* Mg4Mn2Ga2Ni3Pt (No. 99): ML-r²SCAN formation energy per atom -0.35 eV per atom
* La5Sb2Bi2 (No. 64): ML-r2SCAN+rVV10 formation energy per atom -1.25 eV per atom
* Ga2Al4O9 (No. 165): ML-GGA-PBEsol formation energy per atom -2.73 eV per atom
* SrLaMg6Ga6Pd8 (No. 187): ML-r²SCAN formation energy per atom -0.67 eV per atom
* CaNd3O4Se2Br (No. 38): ML-HSE06+D3 formation energy per atom -2.88 eV per atom
* Hf2Co2Al (Cmmm): ML-r²SCAN formation energy per atom -0.34 eV per atom
* MnAl2Sn8O (No. 156): ML-r²SCAN formation energy per atom -0.21 eV per atom
* Si2MoOs2RuO12 (No. 47): ML-r2SCAN+rVV10 formation energy per atom -1.86 eV per atom
* Cu2FeAlO4 (No. 164): ML-r2SCAN+U formation energy per atom -1.81 eV per atom
* LaBi3Sn3Se3S9 (P21): ML-r²SCAN formation energy per atom -0.70 eV per atom
* Cu2HgGaTe4 (No. 121): ML-HSE formation energy per atom -0.28 eV per atom
* V2IrPb3O9 (No. 29): ML-r2SCAN+U formation energy per atom -1.79 eV per atom
* Nb3YC (No. 221): ML-GGA-PBEsol formation energy per atom -0.16 eV per atom
* VRh5Sc4 (No. 123): ML-r²SCAN formation energy per atom -0.93 eV per atom
* HgN2 (No. 58): ML-r²SCAN formation energy per atom 0.26 eV per atom
* Ca2Pt2Al3Sn (No. 8): ML-r²SCAN formation energy per atom -0.90 eV per atom
* Ho2Sc3Ti4 (No. 14): ML-r²SCAN formation energy per atom 0.12 eV per atom
* Ti7CoNiSb8Ru7 (No. 46): ML-r²SCAN formation energy per atom -0.61 eV per atom
* Y15ZnGa2Sb9As2 (No. 164): ML-r2SCAN+rVV10 formation energy per atom -1.25 eV per atom
* Zr4ScTi4RhO19 (P21): ML-r2SCAN+rVV10 formation energy per atom -3.37 eV per atom
* Ga2AlSbSe6 (No. 12): ML-r2SCAN+rVV10 formation energy per atom -0.62 eV per atom
* RbAcGeSe4 (P21): ML-r2SCAN+rVV10 formation energy per atom -1.41 eV per atom
* SnSeS (No. 12): ML-r2SCAN+rVV10 formation energy per atom -0.48 eV per atom
* Cu2NaGeSe4 (No. 31): ML-HSE06+D3 formation energy per atom -0.45 eV per atom